Approximate values from a learned model for real and hypothetical materials

In7Mg12La15Sr9 [C222, #21] by ML-r2SCAN → unscreened free-electron (Drude) plasma energy 1.49 eV
Al2HfU9 [P4/mmm, #123] by ML-r2SCAN → average elastic wave velocity v_m 2.30 km/s
Pd3Sr2 [Cmce, #64] by ML-r2SCAN → imaginary part of the interband dielectric function at 3 eV 10.5
V4Fe3Si2Ni3Pt2 [C2/m] by ML-r2SCAN → Debye temperature 434 K
W3Ag2Ni45Mn10 [P1, #1] by ML-r2SCAN → largest principal plasma frequency 2.78 eV
Ni4Zn2Sc3Sb6 [C2, #5] by ML-r2SCAN → predicted band gap with SOC 0.00 eV
V2Ca3O8 [Cmce, #64] by ML-r2SCANh → density ρ 3.25 g cm⁻³
CaBaGeTe4 [I-4, #82] by ML-r2SCAN+rVV10 and r2SCAN → total IR intensity 1121 km/mol
Ba3P3N7 [P2/c, #13] by ML-r2SCAN shifted to the HSE06 gap → 589 nm refractive index 2.14
RhNbW [I4mm, #107] by ML-r2SCAN → real permittivity ε′ at 633 nm -0.1
BiTlCs2 [P21/m, #11] by ML-r2SCAN+rVV10 → energy separation between the two highest valence bands 0.052 eV
Ag2Rh8P [Immm, #71] by ML-r2SCAN → density ρ 11.3 g cm⁻³